{"formula": "hexagonal Ca5Zr3Cd3Au6", "sg": "P63/mmc", "xc": "ML-r2SCAN", "ρλ [×10⁻¹⁶ Ω m²]": 31}
{"formula": "La3Y3Fe9Cu6Ge7", "sg": "P-3m1", "xc": "ML-r2SCAN", "ρλ [×10⁻¹⁶ Ω m²]": 33}
{"formula": "monoclinic Ru2Rh5Pd5", "sg": "C2/m", "xc": "ML-r2SCAN", "ρλ [×10⁻¹⁶ Ω m²]": 9}
{"formula": "tetragonal Mg2As4Ge", "sg": "I4/mmm", "xc": "ML-r2SCAN", "ρλ [×10⁻¹⁶ Ω m²]": 23}
{"formula": "monoclinic Sb2P3", "sg": "C2/m", "xc": "ML-r2SCAN", "ρλ [×10⁻¹⁶ Ω m²]": 42}
{"formula": "orthorhombic Y2RhBe", "sg": "P222", "xc": "ML-r2SCAN", "ρλ [×10⁻¹⁶ Ω m²]": 25}
{"formula": "orthorhombic MnCu4Si", "sg": "Cmmm", "xc": "ML-r2SCAN", "ρλ [×10⁻¹⁶ Ω m²]": 13}
{"formula": "cubic MgAgGe2As2Pd6", "sg": "Fm-3m", "xc": "ML-r2SCAN", "ρλ [×10⁻¹⁶ Ω m²]": 13}
{"formula": "tetragonal DyTl", "sg": "P4/mmm", "xc": "ML-r2SCAN", "ρλ [×10⁻¹⁶ Ω m²]": 16}
{"formula": "tetragonal Mg4Al3Sb8Pd3", "sg": "I4/mmm", "xc": "ML-r2SCAN", "ρλ [×10⁻¹⁶ Ω m²]": 31}
{"formula": "BaLa3Hf4Ge4Pd8", "sg": "P-1", "xc": "ML-r2SCAN", "ρλ [×10⁻¹⁶ Ω m²]": 33}
{"formula": "SnAsP", "sg": "P3m1", "xc": "ML-r2SCAN+rVV10", "ρλ [×10⁻¹⁶ Ω m²]": 16}
{"formula": "La8Ga4CoRh3", "sg": "F-43m", "xc": "ML-r2SCAN", "ρλ [×10⁻¹⁶ Ω m²]": 33}
{"formula": "cubic Zn3Cu2As2Pd2", "sg": "Im-3", "xc": "ML-r2SCAN", "ρλ [×10⁻¹⁶ Ω m²]": 21}
{"formula": "orthorhombic Mn6In2PF", "sg": "Pmmn", "xc": "ML-r2SCAN+rVV10", "ρλ [×10⁻¹⁶ Ω m²]": 30}
{"formula": "cubic Fe3Cu6Ni23O48", "sg": "Im-3", "xc": "ML-r2SCAN+U", "ρλ [×10⁻¹⁶ Ω m²]": 39}
{"formula": "tetragonal Pd5MgSb", "sg": "P4/mmm", "xc": "ML-r2SCAN", "ρλ [×10⁻¹⁶ Ω m²]": 16}
{"formula": "rhombohedral CuSbPTe", "sg": "R-3m", "xc": "ML-r2SCAN+rVV10", "ρλ [×10⁻¹⁶ Ω m²]": 31}
{"formula": "tetragonal Sc2Ru5ZnB2", "sg": "P4/mbm", "xc": "ML-r2SCAN", "ρλ [×10⁻¹⁶ Ω m²]": 12}
{"formula": "monoclinic Mg4GaSn5As", "sg": "P2/m", "xc": "ML-r2SCAN", "ρλ [×10⁻¹⁶ Ω m²]": 14}
{"formula": "tetragonal Ni2CoGe", "sg": "I4/mmm", "xc": "ML-r2SCAN", "ρλ [×10⁻¹⁶ Ω m²]": 13}
{"formula": "hexagonal Sc3AgMg2", "sg": "P-62m", "xc": "ML-r2SCAN", "ρλ [×10⁻¹⁶ Ω m²]": 18}
{"formula": "monoclinic Ca5Cu2Mn5", "sg": "C2/m", "xc": "ML-r2SCAN", "ρλ [×10⁻¹⁶ Ω m²]": 33}
{"formula": "Sr3Ga2SnSi", "sg": "Imm2", "xc": "ML-r2SCAN", "ρλ [×10⁻¹⁶ Ω m²]": 43}